Estimated by a model fitted to DFT

Compound  Theory  Remark  Work of separation [J/m²]
I41/amd YSi2(101) on top of I4/mmm Y2BiO2(001)  ML-r²SCAN+rVV10  -  2.2
Pm-3m PrCd(100) on I41/amd BaCu2O2(001)  ML-r²SCAN+rVV10  this method failed a lab check: work of separation  2.7
P63/mmc AlTi4N3(0001) on F-43m BeTe(111)B  ML-r²SCAN+rVV10  this method failed a lab check: work of separation  2.4
P-3m1 Ba3MgNb2O9(0001) on top of I41/amd YPO4(110)  ML-r²SCAN+rVV10  -  1.24
P4/mmm NbIr(100) on top of F-43m CuI(100)  ML-r²SCAN+rVV10  this method failed a lab check: work of separation  1.66
P63/mmc Pm(0001) on top of I4/mcm W5Si3(100)  ML-r²SCAN+rVV10  -  3.01
P63/mmc Ti3SiC2(0001) on top of R-3m Ti8C5(0001)  ML-r²SCAN+rVV10  -  5.55
P42/mnm MoO2(100) on top of I4/mmm TiAl3(112)  ML-r²SCAN+rVV10  -  2.65
Pm-3n V3Sn(100) on Fm-3m Pd(110)  ML-r²SCAN+rVV10  -  4.5
Fm-3m HoS(100) on top of R3m BaTiO3(11-20)  ML-r²SCAN+rVV10  this method failed a lab check: work of separation  1.57
Cmcm SrSn(001) on top of Pnma SrCO3(001)  ML-r²SCAN+rVV10  this method failed a lab check: work of separation  0.81
Fm-3m Pt(110) on top of Cmce Ba2PdF6(100)  ML-r²SCAN+rVV10  this method failed a lab check: work of separation  0.97
I4/mmm Pt2Si(112) on top of P6/mmm ThNi2(10-10)  ML-r²SCAN+rVV10  -  4.05
P63/mmc Tc(10-11) on Pnma PbBr2(001)  ML-r²SCAN+rVV10  this method failed a lab check: work of separation  1.07
Fm-3m La(100) on top of Pnma LaCrO3(001)  ML-r²SCAN+rVV10  this method failed a lab check: work of separation  2.64
Pm-3m SrHg(100) on P6/mmm TiB2(10-11)  ML-r²SCAN+rVV10  -  1.85